Calculated results with some random noise added

approximate HSE06 hybrid DFT gives the Ti-H pair (Ti_Al–H_i) in corundum (aluminum oxide) a complex binding energy for Ti_Al^× + H_i′ -> (Ti_Al–H_i)′ (energy cost of separating the pair) of 1.23 eV.

approximate r2SCAN meta-GGA predicts that Fe_i migration in 4H-silicon carbide (neutral, unpaired electrons: 2) has a migration energy barrier E_m parallel to the (0 0 1) plane of 2.42 eV.

approximate HSE06 hybrid DFT gives the Sn-vacancy pair (Sn_In–V_P) in indium phosphide a complex binding energy for Sn_In^• + V_P′ -> (Sn_In–V_P)^× (energy cost of separating the pair) of 0.69 eV.

approximate HSE06 hybrid DFT predicts that the Be-vacancy pair (Be_B–V_N) in c-boron nitride (remark: Be_B–v_N(-2) has rearranged away from the named sites) has a charge-state transition level (-/2-) referenced to the VBM of 5.3 eV.

approximate HSE06 hybrid DFT predicts that Al on La's site next to a vacancy of La in hexagonal La2O3 (P-3m1) (remark: Al_La–v_La can rearrange into a lower defect) has a complex binding energy for Fermi level at the conduction band minimum (energy cost of separating the pair) of -0.16 eV.

approximate HSE06 hybrid DFT predicts that P on Si's site next to a vacancy of Si in diamond cubic Si (Fd-3m) has a complex binding energy for P_Si^• + V_Si′ -> (P_Si–V_Si)^× (energy cost of separating the pair) of 1.39 eV.

approximate HSE06 hybrid DFT gives As on N's site next to interstitial Li in wurtzite GaN (P63mc) a complex binding energy for As_N^× + Li_i^• -> (As_N–Li_i)^• (energy cost of separating the pair) of 0.58 eV.

approximate HSE06 hybrid DFT gives the Sc-Sc pair (Sc_Zr–Sc_Zr) in monoclinic zirconium dioxide a complex binding energy for Sc_Zr′ + Sc_Zr′ -> (Sc_Zr–Sc_Zr)′′ (energy cost of separating the pair) of -0.24 eV.